Surrogate-model predictions

I4/mmm In(110) on P42/mnm MnF2(110) was studied in ML-estimated r2SCAN+rVV10 (remark: this method failed a lab check: work of separation), where its work of separation W_sep equals 0.62 J/m². P63/mmc Ti3Al(0001) on R-3m Ba3P2O8(0001) was studied in ML-estimated r2SCAN+rVV10 (remark: this method failed a lab check: work of separation), where its work of separation W_sep equals 0.81 J/m². Within ML-estimated r2SCAN+rVV10, a NdGa2(0001)/CaBr2(100) junction (remark: this method failed a lab check: work of separation) is found to have a work of separation W_sep of 0.7 J/m². Y(0001) on a Zr-terminated Zr2SnC(0001) substrate was studied in ML-estimated r2SCAN+rVV10 (remark: this method has passed no lab check, and failed one on pairs that react), where its work of separation W_sep equals 2.67 J/m².